These calculated values have been blurred a little, so none is exact

bulk 2H-tungsten disulphide, In_i migration, 1+ charge state / approximate r2SCAN meta-GGA (remark: r2SCAN's barrier changed by -0.28 eV from the smaller supercell to the larger, so it may not be converged in the cell's size) / 2D migration barrier in the (0 0 1) plane 1.31 eV
polar orthorhombic hafnia, F–vacancy pair moving on the O sublattice, 1+ charge state / approximate r2SCAN meta-GGA (remark: At the highest saddle the closed shell isn't the lowest electronic state; If the spin changes on the way, to 2 unpaired electrons, the barrier in r2SCAN could be as low as 2.42 eV; If the spin changes on the way, to 2 unpaired electrons, the barrier in HSE06 could be as low as 2.57 eV; In r2SCAN, in the smaller cell, this record's own spin lies at only 1.73 eV at the highest saddle of the path with 2 unpaired electrons) / migration barrier Em in the [0 0 1] direction 2.59 eV
ordered zinc-blende SiGe, Hf_i migration, neutral charge state, unpaired electrons: 2 / approximate r2SCAN meta-GGA (remark: If the spin changes on the way, to 0 unpaired electrons, the barrier in HSE06 could be as low as 1.75 eV) / 3D migration barrier 1.94 eV
zinc-blende boron nitride, Na_i migration, 1+ charge state / approximate r2SCAN meta-GGA / 3D migration barrier 1.94 eV